Surrogate-model predictions

ZnF2(101) covered by AgScO2(11-20); surrogate r2SCAN+rVV10; ideal work of separation (W_sep): 1.2 J m⁻²
SrNb4O6(001) covered by Fe(100); surrogate r2SCAN+rVV10; ideal work of separation (W_sep): 2.8 J m⁻²
R-3m SrSn2As2(0001) on P63mc GaN(0001)B; surrogate r2SCAN+rVV10 (remark: this method failed a lab check: work of separation); ideal work of separation (W_sep): 1 J m⁻²
NaMgAs(001) covered by TmIn3(110); surrogate r2SCAN+rVV10 (remark: this method failed a lab check: work of separation); ideal work of separation (W_sep): 0.8 J m⁻²
MgBr2(0001) covered by ScVO4(101); surrogate r2SCAN+rVV10; ideal work of separation (W_sep): 0.3 J m⁻²
Zn3Mo2O9(001) covered by Ag2BaSnSe4(001); surrogate r2SCAN+rVV10; ideal work of separation (W_sep): 1.1 J m⁻²
IrGe4(0001) covered by MnIr(101); surrogate r2SCAN+rVV10; ideal work of separation (W_sep): 3 J m⁻²
interface between Ga(010) and Pd-terminated PdCoO2(0001); surrogate r2SCAN+rVV10 (remark: this method has passed no lab check, and failed one on pairs that react); separation work: 4.1 J m⁻²
KErS2(0001) covered by InSe(0001) (P63/mmc); surrogate r2SCAN+rVV10; ideal work of separation (W_sep): 0.2 J m⁻²
c-BN(110) covered by SnWO4(010); surrogate r2SCAN+rVV10; ideal work of separation (W_sep): 0.4 J m⁻²
RuGe(100) covered by SrZrN2(10-14); surrogate r2SCAN+rVV10; ideal work of separation (W_sep): 1.9 J m⁻²
InBO3(10-11) covered by ZnPdF6(01-12); surrogate r2SCAN+rVV10; ideal work of separation (W_sep): 0.9 J m⁻²
YOF(0001) covered by ThO2(111); surrogate r2SCAN+rVV10; ideal work of separation (W_sep): 1.4 J m⁻²
Fd-3m LaRu2(100) on Pm-3m CoGa(110); surrogate r2SCAN+rVV10; ideal work of separation (W_sep): 3.2 J m⁻²
BaTe3(001) covered by bcc W(100); surrogate r2SCAN+rVV10 (remark: this method failed a lab check: work of separation); ideal work of separation (W_sep): 2.6 J m⁻²
P63/mmc Ru(0001) on Pm-3m NdZn(110); surrogate r2SCAN+rVV10; ideal work of separation (W_sep): 3.5 J m⁻²